Approximate values: calculated results with some random noise added.

The table lists the approximate PBE0 transition level above valence band (+2/+1) for a missing Ca atom neighboring a F interstitial in alpha-CaF2 (remark: the host may rearrange around v_Ca–F_i(+2); the host may rearrange around v_Ca–F_i(+1)) as about 0.86 eV.
We report the approximate DFT-HSE06 transition level above valence band (+1/-1) for interstitial H in α-Al2O3 (R-3c) as about 5.34 eV.
Our approximate DFT-HSE06 estimate of the transition level above valence band (+1/0) for substitutional S neighboring substitutional Se in diamond cubic Si (#227) is 1.4 eV.
The approximate PBE0 result for the transition level above valence band (-1/-2) of Al-site Li neighboring Al-site Sc in 2H-AlN is about 2.2 eV.
